Surrogate-model predictions

Q: What does ML-predicted HSE06 give for the Sc(Si)-Fe(Si) complex in zircon (ZrSiO4) (remark: shallow levels aren't counted)?
A: The (2-/3-) charge transition level above the VBM is 5.3 eV.

Q: What does estimated HSE06 give for In on Sc's site next to interstitial H in cubic Sc2O3 (Ia-3) (remark: shallow levels aren't counted)?
A: The (-/3-) charge transition level above the VBM is 5.67 eV.

Q: What does estimated HSE06 give for Ge on Si's site next to Sc on Si's site in β-Si3N4 (P63/m) (remark: shallow levels aren't counted)?
A: The (+/0) charge transition level above the VBM is 0.05 eV.

Task: estimate the ML-predicted HSE06 result for Al on Si's site next to interstitial F in HfSiO4 (I41/amd) (remark: shallow levels aren't counted).
Answer: (+/0) charge transition level above the VBM 0.31 eV

Q: What does surrogate HSE06 give for C on Hf's site next to interstitial Li in monoclinic HfO2 (P21/c) (remark: shallow levels aren't counted)?
A: The (3-/5-) charge transition level above the VBM is 5.5 eV.

Task: estimate the ML-HSE06 result for the Sb(Al)-As(O) complex in α-Al2O3 (R-3c) (remark: shallow levels aren't counted).
Answer: (-/3-) charge transition level above the VBM 7.41 eV

Task: estimate the ML-predicted HSE06 result for the W(Zr)-Te(O) complex in monoclinic ZrO2 (remark: shallow levels aren't counted).
Answer: (6+/4+) charge transition level above the VBM 0.79 eV

Q: What does estimated HSE06 give for the S(C)-Lu(Si) complex in 4H-SiC (P63mc) (remark: shallow levels aren't counted)?
A: The (2+/+) charge transition level above the VBM is 0.09 eV.